ML-r²SCAN with HSE06 band edges predicts that the La_Ca defect in CaSO4 (#63) (in the growth regime where the defect forms most readily) (remark: further charges may be stable) has a formation energy with Fermi level in mid gap of 0.76 eV.